# Surrogate-model predictions for possibly hypothetical materials (not simulated directly)

- monoclinic potassium sodium hafnium telluride K3NaHf2Te6 (C2/m): ML-HSE06 electronic permittivity 6.60
- ScPSe4 (C2/m): ML-HSE06 electronic permittivity 6.26
- orthorhombic Ir3IBr2Cl6 (Ama2): ML-r²SCAN and r²SCAN+rVV10 electronic permittivity 5.25
- orthorhombic Na2Ga2Se3S (P2_12_12_1): ML-r2SCAN electronic permittivity 4.92
- Ba5Bi2O2 (Pnma): ML-HSE06 electronic permittivity 7.39
- triclinic platinum disulfide (PtS2) (P1): ML-r2SCAN electronic permittivity by r2SCAN 12.3
- Ag2CeP2 (P-3m1): ML-r2SCAN electronic permittivity by r2SCAN 19.6
- tetragonal copper magnesium aluminum selenide CuMg2AlSe4 (I-4): ML-r2SCAN electronic permittivity by r2SCAN 5.43
- monoclinic barium yttrium tin sulfide BaY2Sn2S6 (C2/m): ML-r2SCAN electronic permittivity 7.00
- monoclinic sodium copper gallium telluride NaCuGa2Te4 (Pc): ML-r2SCAN electronic permittivity by r2SCAN 8.5
- orthorhombic TbSeBr (Pmmn): ML-r2SCAN electronic permittivity by r2SCAN 4.75
- tetragonal Y2Be2SiO7 (P-42_1m): ML-HSE06 electronic permittivity 3.26
- K2Zr12O25 (P1): ML-HSE06 electronic permittivity 3.84
- tetragonal B2Ge2O5S2 (I4/mmm): ML-HSE06 electronic permittivity 3.09
- tetragonal rubidium gadolinium oxide RbGdO2 (I-42d): ML-r2SCAN electronic permittivity by r2SCAN 3.09
- RbBiO2 (C2/c): ML-r2SCAN electronic permittivity 3.72
- orthorhombic lead lutetium copper selenide PbLuCuSe3 (Cmcm): ML-r²SCAN and r²SCAN+rVV10 electronic permittivity 10.1
- cubic Mg2Al9Po5B7Te14 (Fm-3m): ML-HSE06 electronic permittivity 9.0
- orthorhombic MgTeO4 (Cmcm): ML-r²SCAN+U and HSE06 electronic permittivity 3.21
- monoclinic barium metaniobate (BaNb2O6) (Cm): ML-HSE06 electronic permittivity 4.67
- tetragonal calcium palladium fluoride Ca2PdF6 (I4/mmm): ML-r²SCAN+U and HSE06 electronic permittivity 2.42
- RbCuU2V2O12 (P21/c): ML-r2SCAN electronic permittivity by r2SCAN 4.10
- La5Y3O12 (I212121): ML-HSE06, on the structure from r²SCAN electronic permittivity 3.70
- monoclinic indium scandium gallium oxide In2ScGaO6 (P2_1/c): ML-HSE06 electronic permittivity 4.23
- Sn2SiSe4 (Cm): ML-r2SCAN electronic permittivity 10.0
- M'-type dysprosium tantalate: ML-r2SCAN electronic permittivity by r2SCAN 4.32
- orthorhombic zinc chromium fluoride ZnCrF7 (Imma): ML-HSE06 electronic permittivity 2.50
- C15H9I2N (P-1): ML-HSE06 electronic permittivity 3.45
- monoclinic Ba3As2S8 (C2): ML-HSE06 electronic permittivity 4.77
- Tl2S2 (P63/mmc): ML-r2SCAN electronic permittivity 8.4
- cubic K2Mg8B12Te2Se2O29 (I-43m): ML-r2SCAN electronic permittivity by r2SCAN 3.10
- triclinic pentabismuth heptaoxide nitrate (Bi5O7(NO3)) (P1): ML-r2SCAN electronic permittivity 4.66